Approximate values: calculated results with some random noise added.

Our approximate HSE06 hybrid DFT estimate of the complex binding energy (neutral pair from neutral constituents, positive means attraction) for the Zn_Ga–V_In pair in CuAu-I ordered In₀.₅Ga₀.₅As (atomically ordered alloy) (remark: Zn_Ga–v_In(0) can rearrange into a lower defect; the host may rearrange around Zn_Ga–v_In(0); v_In can rearrange into a lower defect) is about 1.05 eV.
At the approximate r²SCAN+rVV10 with HSE06 band edges level, the electron injection barrier for NiAl(110) deposited on GaN(101̄0) (wurtzite type) is about 0.68 eV.
The valence-band edge of Hg₀.₃₇₅Cd₀.₆₂₅S₀.₁₂₅Te₀.₈₇₅ above that of Hg₀.₆₂₅Mg₀.₃₇₅Se₀.₃₁₂₅Te₀.₆₈₇₅ for Hg₀.₃₇₅Cd₀.₆₂₅S₀.₁₂₅Te₀.₈₇₅/Hg₀.₆₂₅Mg₀.₃₇₅Se₀.₃₁₂₅Te₀.₆₈₇₅, pseudomorphic on CdTe(001), according to approximate HSE06 + spin-orbit coupling, is about -0.01 eV.
This section concerns the O_N–S_N pair in wurtzite GaN, whose (2+/0) defect level below the bottom of the conduction band in approximate HSE06 hybrid DFT is about 0.4 eV.
With exchange and correlation described by approximate r2SCAN meta-GGA, the migration barrier ΔEm in all three dimensions (upper limit) for Wᵢ migration in zircon-type ZrSiO₄ (q = +2, unpaired electrons: 2) (remark: If the spin changes on the way, to 0 unpaired electrons, the barrier in r2SCAN could be as low as 0.99 eV; If the spin changes on the way, to 0 unpaired electrons, the barrier in HSE06 could be as low as 1.05 eV) is 3.6 eV.
Evaluating the E_mig for 3D diffusion for Y migration by the vacancy mechanism in Al2O3 (R-3c, corundum, on Al's site, paired with a vacancy of Al, charge -3) with approximate HSE06 hybrid DFT gives about 2.1 eV.
Approximate r2SCAN meta-GGA | Hf migration by the interstitial mechanism in SrTiO3 (I4/mcm, tetragonal, charge +3, unpaired electrons: 1) | E_mig for 3D diffusion | about 2.5 eV
Question: For cubic LuPd(110) grown on cubic CoSi₂(111), what is the ideal work of separation in approximate r²SCAN+rVV10? Answer: about 3.64 J/m2.
Result for Sr(111) deposited on B-terminated ZrB₂(0001) (aluminium diboride type), approximate r²SCAN+rVV10 level, ideal work of separation: 4.11 J/m2.
Question: For Cl on S's site next to W on Mo's site in 2H-MoS2 (P63/mmc), what is the complex binding energy (neutral pair from neutral constituents, positive means attraction) in approximate HSE06 hybrid DFT? Answer: -0.49 eV.
